Estimates only: a machine-learned model predicted what each named method would give, and no value below is a calculation or measurement. Some random noise has been added.

Going by ML-HSE06, the binding energy (separated minus paired, all defects neutral) for a single Au atom replacing Hf adjacent to the Te-on-O substitution in HfO2 (Pca21) should be about 2.44 eV.
As for the Re_Al substitutional defect next to P substituting for O in θ-Al2O3, the neutral complex binding energy with ML-HSE06 comes out at 2.42 eV.
According to ML-HSE06, the binding energy (drop in energy from two distant neutral defects to one neutral pair) for the Cl-on-O substitution directly beside Co on the Mg sublattice in MgO equals 1.76 eV.
The table lists the ML-HSE06 pair stabilization energy (energy saved by combining two neutral defects into a neutral complex) for a vacant Si site next to Mn on the Si sublattice in ZrSiO4 as 2.5 eV.
For a defect pair in monolayer MoSe2 with the Pt adatom next to Hf substituting for Mo, we find the ML-HSE06 defect-pair binding energy (all species neutral, positive for attraction) to be 1.8 eV.
ML-HSE06 | interstitial N with Ag at an interstitial site as its nearest neighbour in CeO2 (Fm-3m) | pair binding energy (neutral charge states, negative if unbound) | about 2.1 eV
Note that the ML-HSE06 pairing energy (isolated neutral defects minus neutral pair, positive if bound) for substitutional H on the O site with substitutional Bi on the Zn site as its nearest neighbour in crystalline InGaZnO4, with Ga and Zn ordered in rows is 2.2 eV.
The ML-HSE06 pair binding strength (energy by which the neutral pair lies below its separate neutral constituents) for the nearest-neighbour configuration of Ti at an interstitial site and Cd substituting for B in BAs is 1.80 eV.
Our ML-HSE06 estimate of the association energy (energy released on pairing, with all species neutral) for WS2 (P63/mmc) containing an extra O atom between lattice sites and substitutional Cd on the W site as nearest neighbours is 0.8 eV.
